Approximate values from a learned model for possibly hypothetical materials (not calculations).

When Au(111)/Ti-terminated Mn5Si3-structured Ti$_{5}$Si$_{3}$(10−11) is calculated with ML-r2SCAN+rVV10 (remark: this method failed a lab check), the reversible work per unit area to separate the interface into two free surfaces is 3.35 J/m2.
We ran an ML model of a dielectric-dependent hybrid + SOC on the junction between KSb$_{0.5}$Ta$_{0.5}$O$_{3}$ and Pb$_{0.5}$Sr$_{0.5}$TiO$_{3}$, (001) orientation, at the in-plane lattice constant of SrTiO$_{3}$ (remark: this method failed a lab check) and found that its valence band offset (KTa$_{0.5}$Sb$_{0.5}$O$_{3}$ relative to Sr$_{0.5}$Pb$_{0.5}$TiO$_{3}$) is -1.70 eV.
When the (21-1) BaIr$_{2}$O$_{5}$ surface in P-1 (from the bulk band edges) is calculated with ML-hybrid DFT (HSE06), the valence band maximum below the vacuum level is 5.13 eV.
When the (010) Al$_{2}$MgN$_{4}$Si surface in Pc is calculated with ML-r2SCAN+rVV10, the valence band maximum below the vacuum level is 5.14 eV.
When In$_{2}$Li$_{5}$Rb$_{5}$Te$_{6}$ in P2/c is calculated with ML-r2SCAN+D4, the rigidity modulus is 10.4 GPa.
We ran ML-r2SCAN+rVV10 on K3NaMg2Si2O8 in Pca21 and found that its ΔE$_{f}$ is -2.72 eV/atom.
We ran ML-r2SCAN with HSE06 band edges on the Ca$_{2}$N/SiGe(110) interface (remark: this method failed a lab check) and found that its Schottky barrier height for electrons is 0.75 eV.
When Ga$_{3}$H$_{12}$Y in Fm-3c is calculated with ML-hybrid DFT (HSE06), the estimated band gap E$_{g}$ is 4.65 eV.
We ran ML-DFT (r2SCAN) on Heusler GaHfPd$_{2}$ and found that its Drude plasma energy ħΩ_p is 4.88 eV.
When ThSe$_{3}$ in bilayer form is calculated with ML-r2SCAN+rVV10 (remark: this method failed a lab check), the energy per unit area required to separate the layers is 0.277 J/m2.
When MgHfSe2 in R-3m is calculated with ML-DFT (r2SCAN), the rigidity modulus is 38.9 GPa.
When Ag$_{3}$Al$_{2}$La$_{4}$Rh$_{4}$Zr in Pmmm is calculated with ML-DFT (r2SCAN), the compression modulus is 85 GPa.
When cubic CdS(100) with a tetragonal InGaAs$_{2}$(001) [zincblende (100)] overlayer is calculated with ML-r2SCAN+rVV10 with HSE06 band edges, the valence band offset (InGaAs$_{2}$ relative to CdS) is 1.45 eV.
When the (31-1) surface of ZrNbCo5Ir5 in Cm is calculated with ML-RPBE, the O adsorption energy (RPBE) is -0.78 eV.
We ran ML-HSE06 + SOC on the junction between CdSe$_{0.125}$S$_{0.875}$ and GaSb$_{0.375}$As$_{0.625}$, (001) orientation, at the in-plane lattice constant of InP (remark: this method failed a lab check) and found that its conduction band offset (GaAs$_{0.625}$Sb$_{0.375}$ relative to CdS$_{0.875}$Se$_{0.125}$) is 0.34 eV.
When a film of largely disordered BaTa on a-HfO$_{2}$ is calculated with ML-DFT (r2SCAN) (remark: a learned potential made the glass), the work per unit area to separate the interface without relaxation is 2.83 J/m2.
We ran ML-DFT (r2SCAN) on C$_{9}$H$_{5}$N in P-1 (remark: without LO-TO splitting) and found that its maximum zone-center phonon frequency (no LO-TO splitting) is 3290 cm^-1.
We ran ML-r2SCAN, quasi-harmonic to first order on LuO$_{4}$Sb in Cmmm and found that its mean linear thermal expansion coefficient at 300 K from r2SCAN is 3.7 ppm/°C.
When the C–N exchange defect in C$_{2}$GeIn$_{7}$N$_{3}$ in P1 (charge: 0) is calculated with ML-DFT (r2SCAN), the formation energy of a close antisite pair is 0.73 eV.
When dilute-limit Mn incorporation in Re in P6$_{3}$/mmc is calculated with ML-DFT (r2SCAN), the enthalpy of dissolution of the solute from its elemental form is 0.22 eV.
When Na3RuH7 in P42/mnm is calculated with ML-DFT (r2SCAN), the hole mass is 24.0 m₀.
We ran ML-r2SCAN+rVV10 with HSE06 band edges on As vacancy in Ca16Mg2In4Te7As10 in P-1 (in the growth that favours it most) (remark: further charges may be stable) and found that its formation energy with the Fermi level at midgap is 1.61 eV.
We ran an ML model of a learned potential on a-La$_{0.45}$Si$_{0.44}$Al$_{0.06}$Ti$_{0.05}$O$_{1.745}$ and found that its mass per unit volume is 4.42 g/cm^3.
When amorphous Ti52Si48 oxide is calculated with an ML model of a learned potential, the mass per unit volume is 3.00 g/cm^3.